A fitted model's guesses for known or invented materials (not simulated directly).

We ran ML-DFT (r2SCAN) on Ti2NbZn (space group I4/mmm) and found that its compression modulus is 128 GPa.
We ran an ML model of the study of a defect (r2SCAN, against HSE06's band edges) on calcium-site lithium (Li$_{Ca}$) in AgCaFSe (space group Pccm, #49) (remark: further charges may be stable) and found that its ΔE$_{f}$ of the defect at midgap under optimal growth conditions for its formation is -0.10 eV.